Task: estimate the ML-r2SCAN on a learned potential's paths result for migration of the beryllium vacancy in BeS in F-43m, No. 216 (ion charge: 2, path: the easiest).
Answer: barrier height for migration 1.7 eV